Approximate values from a learned model for known or invented materials (not calculations).

ordered LiAl2.5Ga2.5S8 (Fddd, #70) by ML-HSE06+D3 → predicted energy gap 3.53 eV